Estimates, from a fitted model

For each compound: ML-estimated fundamental band gap [electron-volts]; ML-estimated melting point T_m [K]; ML-estimated Debye temperature [K]; ML-estimated Young modulus [gigapascals]
Ga$_{0.03}$In$_{0.97}$P: 1.41 1269 306 90
Br$_6$Cs$_2$LiSc: 4.56 934 157 25
ZnS0.15Te0.85: 2.20 1492 232 65
lead(IV) iodide: 1.64 518 96.7 15
La0.25Y0.75Cd3P3: 0.93 1339 275 90
In$_{0.06}$Ga$_{0.94}$As: 1.32 1363 333 110
Rb$_{0.85}$Cs$_{0.15}$Tl$_3$S$_2$: 1.49 795 115 22
Cd$_{1.8}$Ba$_{0.2}$NF: 2.32 1273 279 90
Ba$_2$Ni$_{0.1}$Cd$_{0.9}$WO$_6$: 3.36 2072 350 150
Ca$_3$F$_{13}$SnTa: 5.89 974 314 62
Cu$_2$GeHgSe$_2$Te$_2$: 0.60 927 199 56
Bi$_2$Ga$_{3.75}$Al$_{0.25}$O$_9$: 2.89 1462 389 140
BaI$_{1.95}$Cl$_{0.05}$: 5.34 997 142 26
Cd$_{1.9}$Zn$_{0.1}$GeSe$_4$: 1.87 1128 196 46
Cd$_{0.3}$Ca$_{0.7}$O: 4.14 2215 512 170
PrS₂Tl: 2.01 1507 202 60